Estimates for ideal, clean interfaces

| Crystal | Method | Remark | Result |
|---|---|---|---|
| cubic Xe (110)/monoclinic As2Se3 (010) | surrogate r²SCAN+rVV10 | - | work per unit area to separate the interface into two free surfaces 0.17 J/m² |
| tetragonal MnAl (201)/matlockite-type CaHBr (001) | surrogate r²SCAN+rVV10 | this method failed a lab check: work of separation | work per unit area to separate the interface into two free surfaces 0.33 J/m² |
| cubic TaC (100)/tetragonal MnF2 (100) | surrogate r²SCAN+rVV10 | this method failed a lab check: work of separation | work per unit area to separate the interface into two free surfaces 1.2 J/m² |
| Pmmn Cu3Al(021) on I4/mmm Pa(110) | surrogate r²SCAN+rVV10 | - | work per unit area to separate the interface into two free surfaces 3.32 J/m² |
| C54-type TiSi2 (010) covered by Cu (111) | surrogate r²SCAN+rVV10 | this method has passed no lab check, and failed one on pairs that react | reversible work per unit area to separate the interface into two free surfaces 3.02 J/m² |
| Pm-3n W(110) on Pm-3m LaPb3(110) | surrogate r²SCAN+rVV10 | - | work per unit area to separate the interface into two free surfaces 2.7 J/m² |
| trigonal Ta2C (0001)/tetragonal Pt3Ge (211) | surrogate r²SCAN+rVV10 | - | work per unit area to separate the interface into two free surfaces 5.23 J/m² |
| rhombohedral CdCN2 (11-20)/monoclinic HfSe3 (001) | surrogate r²SCAN+rVV10 | - | work per unit area to separate the interface into two free surfaces 0.37 J/m² |
| Pd-terminated PdCoO2 (0001) covered by Ta (110) | surrogate r²SCAN+rVV10 | this method has passed no lab check, and failed one on pairs that react | reversible work per unit area to separate the interface into two free surfaces 6.02 J/m² |
| orthorhombic RuB2 (110)/hexagonal Ti2AlC (0001) | surrogate r²SCAN+rVV10 | - | work per unit area to separate the interface into two free surfaces 5.62 J/m² |
| tetragonal Cr5B3 (101)/orthorhombic FeAl6 (001) | surrogate r²SCAN+rVV10 | - | work per unit area to separate the interface into two free surfaces 4.46 J/m² |
| Fm-3m Cu(110) on Pnnm Zr2Se(010) | surrogate r²SCAN+rVV10 | - | work per unit area to separate the interface into two free surfaces 2.82 J/m² |
| Cu3Au-type VIr3 (111)/zinc-blende BN (111)B | surrogate r²SCAN+rVV10 | this method failed a lab check: work of separation | work per unit area to separate the interface into two free surfaces 3.14 J/m² |
| cubic VH2 (110)/orthorhombic Zn2SnO4 (001) [spinel (100)] | surrogate r²SCAN+rVV10 | this method failed a lab check: work of separation | work per unit area to separate the interface into two free surfaces 2.3 J/m² |
| trigonal Ta2C (0001)/orthorhombic Bi2TeO6 (010) | surrogate r²SCAN+rVV10 | this method failed a lab check: work of separation | work per unit area to separate the interface into two free surfaces 4.5 J/m² |
| face-centered cubic Pt (100)/rhombohedral perovskite LaCuO3 (01-12) | surrogate r²SCAN+rVV10 | - | work per unit area to separate the interface into two free surfaces 3.1 J/m² |